# Machine-learning estimates (not first-principles results)

[ML-r2SCAN meta-GGA] LiAlPd2 (space group Cmcm), (021) surface: isotropic part of the surface stress tensor (positive for tension) = 1.20 N/m